Estimated by a model fitted to DFT

Task: estimate the surrogate HSE06 result for a pair made of a carbon-on-hafnium substitution and interstitial iron in ferroelectric orthorhombic HfO2.
Answer: E_bind for (C_Hf–Fe_i)^{2-} from C_Hf^{2-} + Fe_i^{0} (positive = bound) 2.13 eV

Task: estimate the estimated HSE06 result for Au on C's site next to interstitial N in 4H-SiC [P63mc] (remark: shallow levels aren't counted).
Answer: E(0/-) - E_VBM 1.82 eV